Machine-learning estimates, not calculations

Q: What does ML-predicted DFT (r2SCAN) give for vacancy-mediated Cl diffusion on the N sublattice in wurtzite aluminium nitride (q=+3)?
A: The migration barrier is 4.5 eV.

Q: What does ML-hybrid DFT (HSE06) give for vacancy-mediated Mn diffusion on the Ti sublattice in anatase titanium(IV) oxide (q=-3)?
A: The migration barrier is 2.54 eV.

Q: What does ML-estimated DFT (r2SCAN) give for migration of the N interstitial in monoclinic hafnium(IV) oxide (q=+1)?
A: The migration barrier is 2.44 eV.

Task: estimate the surrogate hybrid DFT (HSE06) result for migration of the Nb interstitial in bulk 2H-moly disulfide (q=0).
Answer: migration barrier 1.58 eV

Q: What does estimated DFT (r2SCAN) give for migration of the Zn interstitial in tetragonal zirconium(IV) oxide (q=+2)?
A: The migration barrier is 1.67 eV.

Q: What does ML-predicted DFT (r2SCAN) give for migration of the Sn interstitial in bixbyite scandium sesquioxide (q=+2)?
A: The migration barrier is 1.6 eV.

Task: estimate the ML-DFT (r2SCAN) result for vacancy-mediated C diffusion on the O sublattice in rock-salt magnesium monoxide (q=+2).
Answer: migration barrier 2.64 eV

Task: estimate the ML-estimated DFT (r2SCAN) result for vacancy-mediated Cu diffusion on the Si sublattice in diamond-cubic elemental silicon (q=-1).
Answer: migration barrier 1.3 eV

Task: estimate the ML-DFT (r2SCAN) result for migration of the Mn interstitial in 4H-carborundum (q=+2).
Answer: migration barrier 2.85 eV

Task: estimate the surrogate DFT (r2SCAN) result for Te migration by the vacancy mechanism in GaAs in F-43m (zinc-blende, on As's site, paired with a vacancy of As, charge 0).
Answer: migration barrier 2.98 eV

Q: What does ML-DFT (r2SCAN) give for C migration by the interstitial mechanism in CdTe in F-43m (zinc-blende, charge -2)?
A: The migration barrier is 0.92 eV.

Q: What does estimated DFT (r2SCAN) give for P migration by the interstitial mechanism in La2O3 in P-3m1 (hexagonal, charge +1)?
A: The migration barrier is 1.21 eV.

Task: estimate the estimated DFT (r2SCAN) result for migration of the H interstitial in zinc-blende boron monoarsenide (q=+1).
Answer: migration barrier 0.74 eV

Q: What does surrogate DFT (r2SCAN) give for I migration by the interstitial mechanism in InP in F-43m (zinc-blende, charge +1)?
A: The migration barrier is 1.06 eV.

Q: What does ML-hybrid DFT (HSE06) give for vacancy-mediated I diffusion on the N sublattice in wurtzite gallium mononitride (q=+3)?
A: The migration barrier is 4.18 eV.

Task: estimate the surrogate hybrid DFT (HSE06) result for migration of the Cd interstitial in orthorhombic disilicon dinitride oxide (q=+2).
Answer: migration barrier 0.64 eV

Q: What does surrogate DFT (r2SCAN) give for migration of the Sr interstitial in ordered zinc-blende In₀.₅Ga₀.₅As (q=+2)?
A: The migration barrier is 1.22 eV.